Q: What does ML-HSE06 give for the (02-21) surface of TiSnSi2Se6 (space group R3) (from the bulk band edges)?
A: The ionization potential is 5.67 eV.

Task: estimate the ML-r2SCAN+rVV10 result for cubic CoPdAu6 (space group Fm-3m, cubic).
Answer: plasma frequency 4.93 eV

Task: estimate the ML-r2SCAN result for orthorhombic Nb2WMo2 (space group Cmcm, orthorhombic).
Answer: bulk modulus 244 GPa

Q: What does ML-r2SCAN+rVV10 give for a-Ge13Si9Sb30Te48 (remark: a learned potential made the glass)?
A: The density is 5.45 g/cm³.

Q: What does ML-r2SCAN+rVV10 give for R-3c Al2O3(0001) on Pnma MgB4(100), fit 2 (remark: this method failed a lab check)?
A: The work of separation is 1.80 J/m².

Q: What does ML-r2SCAN give for a-(SiO2)0.806(BaO)0.173(B2O3)0.02 (remark: a learned potential made the glass)?
A: The static dielectric constant is 5.94.

Task: estimate the ML-HSE06 on a learned potential's paths result for migration of the Cd vacancy in orthorhombic Sr2CdS3 (space group Pnma, orthorhombic) (ion charge: 2, path: the easiest).
Answer: migration barrier 1.44 eV

Task: estimate the ML-r2SCAN+rVV10 result for the orthorhombic AlRuSbS2 (100) surface (space group Pca2_1, orthorhombic).
Answer: ionization potential 5.11 eV

Q: What does ML-r2SCAN give for amorphous Ta9Se91 (remark: a learned potential made the glass)?
A: The static dielectric constant is 9.9.

Task: estimate the ML-r2SCAN+rVV10 result for tetragonal SbSnBi2 (space group I-42d, tetragonal).
Answer: estimated band gap 0.00 eV

Task: estimate the ML-r2SCAN result for monoclinic GdNi2As2 (space group Cm, monoclinic).
Answer: plasma frequency 3.29 eV

Task: estimate the ML-r2SCAN+rVV10 with HSE06 band edges result for R32 Ni3Se2(10-11) on I-42d ZnSnSb2(100) (remark: this method failed a lab check).
Answer: electron barrier 0.38 eV

Q: What does ML-r2SCAN give for the orthorhombic Li2B (010) surface (space group Cmcm, orthorhombic)?
A: The work function is 2.82 eV.

Q: What does ML-r2SCAN give for the orthorhombic GdZn (010) surface (space group Pbcm, orthorhombic)?
A: The work function is 3.24 eV.

Q: What does ML-r2SCAN with HSE06's shift give for amorphous Ni59Ge41 oxide (remark: a learned potential made the glass; this method failed a lab check)?
A: The estimated Tauc gap is 3.88 eV.

Q: What does an ML model of the study of adsorption in HSE06+D4 (starting from r2SCAN's structures) give for the (20-21) surface of Y3Rh2PdIn3 (space group P-62m)?
A: The adsorption energy of CO by HSE06+D4 is -1.96 eV.